Learned estimates of DFT results.

We ran ML-r²SCAN on Pb₂As₃O₆Cl in P2₁/m (remark: without LO-TO splitting) and found that its highest Γ-point phonon frequency is 788 1/cm. We ran ML-PBE0 on Pm₂ThO₅ in Cmcm (remark: without LO-TO splitting) and found that its highest Γ-point phonon frequency is 624 1/cm. When Gd₂CrSiO₈ in I4̄ is calculated with ML-PBEsol+U (remark: without LO-TO splitting), the highest Γ-point phonon frequency is 934 1/cm. When NaLi₆TaO₆ in Cmce is calculated with ML-r2SCANh (remark: without LO-TO splitting), the highest Γ-point phonon frequency is 808 1/cm.